# Predictions of a model fitted to DFT for materials that may not exist (not simulated directly)

Al₀.₃₁₂₅In₀.₆₈₇₅As/AlP₀.₃₁₂₅As₀.₆₈₇₅ heterostructure, (110) orientation, at the in-plane lattice constant of GaAs
functional: ML-HSE06 + spin-orbit coupling
remark: this method failed a lab check
band offset CBM(second layer) − CBM(first layer): 0.22 eV